ML-r²SCAN predicts that WNi4/InGaP2(110) has an interfacial energy γ of 0.30 J/m².
ML-r²SCAN gives Ti5Ge3/GaAs(001) an interfacial energy γ of 0.46 J/m².
ML-r²SCAN predicts that TiSi on 3C-SiC(001) has an interfacial energy γ of 2.37 J/m².
ML-r²SCAN predicts that TaV2 on SiGe(001) has an interfacial energy γ of 0.25 J/m².